Estimated by a model fitted to DFT

The first-neighbour pair formed by one O atom in an interstitial position and the Nb-on-Hf substitution in o-HfO2 in Pca21 was studied in ML-predicted HSE06 (remark: shallow levels aren't counted), where its -1/-2 thermodynamic level below the CBM equals 1.94 eV.